Surrogate-model predictions

## film of Fd-3m Si(111) on P4/nmm BiOBr(001)
ML-predicted r2SCAN+rVV10 results
work per unit area to separate the interface into two free surfaces: 0.4 J/m^2